## amorphous SiO2/HfO2 with an oxide layer of 50% Lu and 50% Ti
ML-DFT (r2SCAN) results
remark: a learned potential made the glass; this method failed a lab check; the HfO2 is largely crystalline
threshold shift: -0.091 V

## stack with a mixed oxide of lanthanum (75%) and thorium (25%) between amorphous SiO<sub>2</sub> and amorphous HfO<sub>2</sub>
ML-DFT (r2SCAN) results
remark: a learned potential made the glass; this method failed a lab check; the HfO2 is largely crystalline
threshold shift: -0.577 V

## stack with a mixed oxide of gadolinium (75%) and zirconium (25%) between amorphous SiO<sub>2</sub> and amorphous HfO<sub>2</sub>
ML-DFT (r2SCAN) results
remark: a learned potential made the glass; this method failed a lab check; the HfO2 is largely crystalline
threshold shift: -0.352 V

## stack with a mixed oxide of lead (75%) and neodymium (25%) between amorphous SiO<sub>2</sub> and amorphous HfO<sub>2</sub>
ML-DFT (r2SCAN) results
remark: a learned potential made the glass; this method failed a lab check; the HfO2 is largely crystalline
threshold shift: -0.831 V

## amorphous SiO2/HfO2 with an oxide layer of 75% Tb and 25% Gd
ML-DFT (r2SCAN) results
remark: a learned potential made the glass; this method failed a lab check; the HfO2 is largely crystalline
threshold shift: -0.423 V

## amorphous SiO2/HfO2 with an oxide layer of Ge, at 10.9×10¹⁴ cations/cm²
ML-DFT (r2SCAN) results
remark: a learned potential made the glass; this method failed a lab check; the HfO2 is largely crystalline
threshold shift: -0.060 V

## stack with a mixed oxide of aluminum (50%) and ytterbium (50%) between amorphous SiO<sub>2</sub> and amorphous HfO<sub>2</sub>
ML-DFT (r2SCAN) results
remark: a learned potential made the glass; this method failed a lab check; the HfO2 is largely crystalline
threshold shift: -0.084 V

## stack with a mixed oxide of indium (50%) and scandium (50%) between amorphous SiO<sub>2</sub> and amorphous HfO<sub>2</sub>
ML-DFT (r2SCAN) results
remark: a learned potential made the glass; this method failed a lab check; the HfO2 is largely crystalline
threshold shift: -0.121 V

## stack with a mixed oxide of holmium (50%) and tungsten (50%) between amorphous SiO<sub>2</sub> and amorphous HfO<sub>2</sub>
ML-DFT (r2SCAN) results
remark: a learned potential made the glass; this method failed a lab check; the HfO2 is largely crystalline
threshold shift: -0.187 V

## stack with a mixed oxide of lithium (50%) and vanadium (50%) between amorphous SiO<sub>2</sub> and amorphous HfO<sub>2</sub>
ML-DFT (r2SCAN) results
remark: a learned potential made the glass; this method failed a lab check; the HfO2 is largely crystalline
threshold shift: -0.723 V

## stack with a mixed oxide of praseodymium (75%) and tellurium (25%) between amorphous SiO<sub>2</sub> and amorphous HfO<sub>2</sub>
ML-DFT (r2SCAN) results
remark: a learned potential made the glass; this method failed a lab check; the HfO2 is largely crystalline
threshold shift: -0.581 V

## stack with a mixed oxide of niobium (50%) and strontium (50%) between amorphous SiO<sub>2</sub> and amorphous HfO<sub>2</sub>
ML-DFT (r2SCAN) results
remark: a learned potential made the glass; this method failed a lab check; the HfO2 is largely crystalline
threshold shift: -0.678 V

## stack with a mixed oxide of phosphorus (75%) and lanthanum (25%) between amorphous SiO<sub>2</sub> and amorphous HfO<sub>2</sub>
ML-DFT (r2SCAN) results
remark: a learned potential made the glass; this method failed a lab check; the HfO2 is largely crystalline
threshold shift: -0.541 V

## stack with a mixed oxide of silver (75%) and radium (25%) between amorphous SiO<sub>2</sub> and amorphous HfO<sub>2</sub>
ML-DFT (r2SCAN) results
remark: a learned potential made the glass; this method failed a lab check; the HfO2 is largely crystalline
threshold shift: -1.114 V

## stack with a mixed oxide of tantalum (75%) and lanthanum (25%) between amorphous SiO<sub>2</sub> and amorphous HfO<sub>2</sub>
ML-DFT (r2SCAN) results
remark: a learned potential made the glass; this method failed a lab check; the HfO2 is largely crystalline
threshold shift: -0.264 V

## stack with a mixed oxide of strontium (75%) and neodymium (25%) between amorphous SiO<sub>2</sub> and amorphous HfO<sub>2</sub>
ML-DFT (r2SCAN) results
remark: a learned potential made the glass; this method failed a lab check; the HfO2 is largely crystalline
threshold shift: -1.045 V

## amorphous SiO2/HfO2 with an oxide layer of 75% Y and 25% Sm
ML-DFT (r2SCAN) results
remark: a learned potential made the glass; this method failed a lab check; the HfO2 is largely crystalline
threshold shift: -0.420 V

## amorphous SiO<sub>2</sub>/HfO<sub>2</sub> gate stack with 10.9×10¹⁴ cations/cm² in its 50% Pr–50% Nb oxide dipole layer
ML-DFT (r2SCAN) results
remark: a learned potential made the glass; this method failed a lab check; the HfO2 is largely crystalline
threshold shift: -0.341 V

## amorphous SiO2/HfO2 with an oxide layer of 75% Ho and 25% Be
ML-DFT (r2SCAN) results
remark: a learned potential made the glass; this method failed a lab check; the HfO2 is largely crystalline
threshold shift: -0.279 V

## stack with a mixed oxide of strontium (75%) and lithium (25%) between amorphous SiO<sub>2</sub> and amorphous HfO<sub>2</sub>
ML-DFT (r2SCAN) results
remark: a learned potential made the glass; this method failed a lab check; the HfO2 is largely crystalline
threshold shift: -1.135 V

## stack with a mixed oxide of tungsten (75%) and lithium (25%) between amorphous SiO<sub>2</sub> and amorphous HfO<sub>2</sub>
ML-DFT (r2SCAN) results
remark: a learned potential made the glass; this method failed a lab check; the HfO2 is largely crystalline
threshold shift: -0.494 V

## stack with a mixed oxide of indium (50%) and tin (50%) between amorphous SiO<sub>2</sub> and amorphous HfO<sub>2</sub>
ML-DFT (r2SCAN) results
remark: a learned potential made the glass; this method failed a lab check; the HfO2 is largely crystalline
threshold shift: -0.083 V

## stack with a mixed oxide of cesium (75%) and calcium (25%) between amorphous SiO<sub>2</sub> and amorphous HfO<sub>2</sub>
ML-DFT (r2SCAN) results
remark: a learned potential made the glass; this method failed a lab check; the HfO2 is largely crystalline
threshold shift: -1.981 V

## stack with a mixed oxide of niobium (75%) and scandium (25%) between amorphous SiO<sub>2</sub> and amorphous HfO<sub>2</sub>
ML-DFT (r2SCAN) results
remark: a learned potential made the glass; this method failed a lab check; the HfO2 is largely crystalline
threshold shift: -0.144 V